non-crystalline Si–Ga–O (23.6 at.% Si, 11.6 at.% Ga and 64.7 at.% O) by ML-DFT (r2SCAN) (remark: a learned potential made the glass) -> static dielectric constant 5.31
non-crystalline Al–B–Ge–W–O (20 at.% Al, 10.6 at.% B, 5.3 at.% Ge, 1.9 at.% W and 62.2 at.% O) by ML-DFT (r2SCAN) (remark: a learned potential made the glass) -> static dielectric constant 6.90
non-crystalline Nb–Ta–O (17.7 at.% Nb, 10.9 at.% Ta and 71.4 at.% O) by ML-DFT (r2SCAN) (remark: a learned potential made the glass) -> static dielectric constant 22.1
amorphous In64Bi22Ga8Mg6 oxide by ML-DFT (r2SCAN) (remark: a learned potential made the glass) -> static dielectric constant 18.4
non-crystalline Sn–In–Ga–O (19.2 at.% Sn, 10.5 at.% In, 6.5 at.% Ga and 63.8 at.% O) by ML-DFT (r2SCAN) (remark: a learned potential made the glass) -> static dielectric constant 14.7
amorphous Sc45Nb40Ta15 oxide by ML-DFT (r2SCAN) (remark: a learned potential made the glass) -> static dielectric constant 22.0
amorphous Al42Si41Ba17 oxide by ML-DFT (r2SCAN) (remark: a learned potential made the glass) -> static dielectric constant 7.36
non-crystalline Si–B–Mg–O–N (23.2 at.% Si, 10.6 at.% B, 6.9 at.% Mg, 39.8 at.% O and 19.6 at.% N) by ML-DFT (r2SCAN) (remark: a learned potential made the glass) -> static dielectric constant 6.04
non-crystalline InGeSbSe (atomic ratio In:Ge:Sb:Se = 18:29:18:35) by ML-DFT (r2SCAN) (remark: a learned potential made the glass) -> static dielectric constant 29.2
amorphous Al84Y16 oxide by ML-DFT (r2SCAN) (remark: a learned potential made the glass) -> static dielectric constant 10.1
non-crystalline GeAsTeSe (atomic ratio Ge:As:Te:Se = 38:5:37:20) by ML-DFT (r2SCAN) (remark: a learned potential made the glass) -> static dielectric constant 20.6
a-LaP (atomic ratio La:P = 71:29, density 2.279 g/cm³) by ML-DFT (r2SCAN) (remark: a learned potential made the glass) -> static dielectric constant 18.9
non-crystalline Ge–Zn–O (20.6 at.% Ge, 19 at.% Zn and 60.3 at.% O) by ML-DFT (r2SCAN) (remark: a learned potential made the glass) -> static dielectric constant 10.1
amorphous Si76Te24 oxynitride with 50% N by ML-DFT (r2SCAN) (remark: a learned potential made the glass) -> static dielectric constant 8.8
non-crystalline CoNOH (atomic ratio Co:N:O:H = 81:11:2:6, density 2.140 g/cm³) by ML-DFT (r2SCAN) (remark: a learned potential made the glass) -> static dielectric constant 14.1
amorphous W70Sn30 oxide by ML-DFT (r2SCAN) (remark: a learned potential made the glass) -> static dielectric constant 10.8
amorphous Ta46Hf28Nb15Zn11 oxide by ML-DFT (r2SCAN) (remark: a learned potential made the glass) -> static dielectric constant 18.8
non-crystalline Si–Zn–O (20.9 at.% Si, 18.6 at.% Zn and 60.5 at.% O) by ML-DFT (r2SCAN) (remark: a learned potential made the glass) -> static dielectric constant 7.09
amorphous Ge34As38Te15S13 by ML-DFT (r2SCAN) (remark: a learned potential made the glass) -> static dielectric constant 20.0
amorphous Zn52Ag25Ga23 oxide by ML-DFT (r2SCAN) (remark: a learned potential made the glass) -> static dielectric constant 13.3
non-crystalline GeAsTe (atomic ratio Ge:As:Te = 39:5:56) by ML-DFT (r2SCAN) (remark: a learned potential made the glass) -> static dielectric constant 28.5
a-InLaSb (atomic ratio In:La:Sb = 59:23:18) by ML-DFT (r2SCAN) (remark: a learned potential made the glass) -> static dielectric constant 22.8
non-crystalline Zr–Si–O–N (22.2 at.% Zr, 15.5 at.% Si, 36.1 at.% O and 26.2 at.% N) by ML-DFT (r2SCAN) (remark: a learned potential made the glass) -> static dielectric constant 18.3
amorphous Al34Ir34In32 oxide by ML-DFT (r2SCAN) (remark: a learned potential made the glass) -> static dielectric constant 13.2
non-crystalline Si–B–O–N (26.5 at.% Si, 15.6 at.% B, 20.8 at.% O and 37.1 at.% N) by ML-DFT (r2SCAN) (remark: a learned potential made the glass) -> static dielectric constant 6.01
non-crystalline La–Al–O–N (22.7 at.% La, 21 at.% Al, 37.7 at.% O and 18.6 at.% N) by ML-DFT (r2SCAN) (remark: a learned potential made the glass) -> static dielectric constant 20.1
non-crystalline Ti–Al–Zr–O (16.8 at.% Ti, 9.4 at.% Al, 8.7 at.% Zr and 65.1 at.% O) by ML-DFT (r2SCAN) (remark: a learned potential made the glass) -> static dielectric constant 21.5
amorphous P77Al23 oxide by ML-DFT (r2SCAN) (remark: a learned potential made the glass) -> static dielectric constant 4.53
amorphous Si38Ta31Fe26Al5 oxide by ML-DFT (r2SCAN) (remark: a learned potential made the glass) -> static dielectric constant 9.1
non-crystalline PTeSe (atomic ratio P:Te:Se = 7:12:81) by ML-DFT (r2SCAN) (remark: a learned potential made the glass) -> static dielectric constant 12.1
non-crystalline Si–Al–O–N (31.4 at.% Si, 9.4 at.% Al, 23.7 at.% O and 35.5 at.% N) by ML-DFT (r2SCAN) (remark: a learned potential made the glass) -> static dielectric constant 7.6
non-crystalline Si–Al–Y–O (14.5 at.% Si, 12.2 at.% Al, 10.4 at.% Y and 62.9 at.% O) by ML-DFT (r2SCAN) (remark: a learned potential made the glass) -> static dielectric constant 9.0